## Fe<sub>3</sub>GaC (R-3m), (10-17) surface
ML-DFT-r2SCAN results
adsorption energy of H by r2SCAN: -0.62 eV

## HfAuCu (Cmcm)
ML-DFT-r2SCAN results
formation energy: -0.39 eV per atom